{"compound": "orthorhombic PbMg18Hg17S36", "space_group": "Pmna, no. 53", "method": "ML-r2SCAN+rVV10", "isotopically pure average lattice thermal conductivity at 300 K (r2SCAN, BTE) [W/mK]": 1.01}
{"compound": "orthorhombic Nb2Pd3Se8", "space_group": "Pbam, no. 55", "system": "Se-site Br", "method": "ML-r2SCAN with HSE06 band edges", "remark": "further charges may be stable", "E(+1/0) - E_VBM [eV]": 0.82}
{"compound": "MgB7", "space_group": "Imma", "system": "interstitial H", "method": "an ML model of the study of a defect (r2SCAN, against HSE06's band edges)", "remark": "further charges may be stable", "ΔH_f of the defect at E_F = E_VBM + E_g/2 in its most favorable growth limit [eV]": 1.02}
{"compound": "PbSnO3/Ca0.5Pb0.5Zr0.5Hf0.5O3, pseudomorphic on Ba0.5Sr0.5Hf0.75Sn0.25O3(001)", "method": "an ML model of a dielectric-dependent hybrid with spin–orbit coupling", "remark": "this method failed a lab check", "barrier height for electrons going from PbSnO3 to Ca0.5Pb0.5Zr0.5Hf0.5O3 [eV]": 1.99}
{"compound": "a-Fe–Zr–B (73 at.% Fe, 4 at.% Zr and 23 at.% B)", "method": "ML-r²SCAN", "remark": "a learned potential made the glass", "formation energy [eV per atom]": 0.00}
{"compound": "trigonal Ba3Lu2Zn3O9", "space_group": "P3, no. 143", "system": "Zn vacancy (V_{Zn}) diffusion, ion charge: 2, path: the easiest", "method": "ML-HSE06 on a learned potential's paths", "migration energy [eV]": 1.97}
{"compound": "tetragonal RbBeBAs2", "space_group": "I-4m2, no. 119", "system": "(1110) facet", "method": "ML-r2SCAN+rVV10", "surface energy per unit area [J/m^2]": 0.38}
{"compound": "monoclinic TlIn3Si4O14", "space_group": "P2_1, no. 4", "method": "ML-r²SCAN", "effective mass of holes [m0]": 7.3}
{"compound": "melt-quenched amorphous Si-Mg-O-N (cation ratio Si:Mg = 83:17, N/(N+O) = 0.22)", "method": "ML-r²SCAN", "remark": "a learned potential made the glass", "formation energy [eV per atom]": -2.43}
{"compound": "orthorhombic HfTi2Ga", "space_group": "Cmcm, no. 63", "method": "ML-r²SCAN", "intrinsic resistivity at 300 K [micro-ohm cm]": 64}
{"compound": "BaGdTiVO6", "space_group": "P21", "method": "ML-r2SCAN+U, with HSE06's ε∞", "static dielectric constant": 45.8}
{"compound": "Al0.375Ga0.625Sb/Al0.4375Ga0.5625Sb, pseudomorphic on GaSb(001)", "method": "ML-HSE06 with spin–orbit coupling", "remark": "this method failed a lab check", "barrier height for holes going from Al0.375Ga0.625Sb to Al0.4375Ga0.5625Sb [eV]": 0.03}